Estimated by a model fitted to DFT

Within ML-estimated r²SCAN+rVV10, the cesium hydride (100)/hexagonal molybdenum disulfide (0001) interface is found to have a work of separation of 0.28 J m-2.

the VRh3 (111)/lanthanum ferrite (110) interface was studied in ML-estimated r²SCAN+rVV10 (remark: this method failed a lab check: work of separation), where its work of separation equals 2 J m-2.

Fm-3m TiC(100) on Pm-3m CoGa(110) was studied in ML-estimated r²SCAN+rVV10, where its work of separation equals 2.41 J m-2.

Within ML-estimated r²SCAN+rVV10, the cubic lanthanum aluminate (110)/yttrium orthoaluminate (100) interface is found to have a work of separation of 3.75 J m-2.